Estimated by a model fitted to DFT

ML-predicted r2SCAN+rVV10 run on Fm-3m Co2FeAl (110) on top of R-3m Sr2NBr (10-14) (remark: this method failed a lab check: work of separation) finished: work of separation = 0.9 J/m²
ML-predicted r2SCAN+rVV10 run on P6/mmm YGa2(11-20) on P213 PdGa(100) finished: work of separation = 2.3 J/m²
ML-predicted r2SCAN+rVV10 run on P6/mmm SrAg5(10-10) on Fd-3m LiGa(110) finished: work of separation = 1.5 J/m²
ML-predicted r2SCAN+rVV10 run on P42/mnm Ti2N (110) on top of R-3c LaCuO3 (10-14) finished: work of separation = 6.2 J/m²
ML-predicted r2SCAN+rVV10 run on I41/a SrMoO4 (001) on top of Pmc21 AlInN2 (010) [wurtzite (10-10)] finished: work of separation = 0.9 J/m²
ML-predicted r2SCAN+rVV10 run on P6/mmm YSi2 (10-10) on top of P4/nmm BaHCl (001) (remark: this method failed a lab check: work of separation) finished: work of separation = 0.3 J/m²
ML-predicted r2SCAN+rVV10 run on Pm-3m ScAl3(111) on P-3m1 TiTe2(0001) finished: work of separation = 0.9 J/m²
ML-predicted r2SCAN+rVV10 run on Cmcm TaB (001) on top of Fm-3m InTe (100) finished: work of separation = 2 J/m²
ML-predicted r2SCAN+rVV10 run on R-3m KHoS2 (10-11) on top of R-3m NiCl2 (0001) finished: work of separation = 0.2 J/m²
ML-predicted r2SCAN+rVV10 run on P63/mmc Ho (0001) on top of Fm-3m DyH2 (111) finished: work of separation = 2 J/m²
ML-predicted r2SCAN+rVV10 run on I4/mmm Pt2Si(101) on P63/mmc InSe(0001) (remark: this method failed a lab check: work of separation) finished: work of separation = 1 J/m²
ML-predicted r2SCAN+rVV10 run on I4/m Ti5Se4 (110) on top of Pmn21 Ag3AsS4 (110) (remark: this method failed a lab check: work of separation) finished: work of separation = 1 J/m²
ML-predicted r2SCAN+rVV10 run on Fm-3m NdSb (100) on top of I222 Ag2BaSnS4 (001) (remark: this method failed a lab check: work of separation) finished: work of separation = 0.7 J/m²
ML-predicted r2SCAN+rVV10 run on Im-3m Nb(110) on R-3m RbDyS2(0001) (remark: this method failed a lab check: work of separation) finished: work of separation = 0.3 J/m²
ML-predicted r2SCAN+rVV10 run on Fm-3m NiO(100) on R3m BaTiO3(11-20) finished: work of separation = 1 J/m²
ML-predicted r2SCAN+rVV10 run on P63/mmc Mg(10-10) on Cmcm YGe(001) finished: work of separation = 1.5 J/m²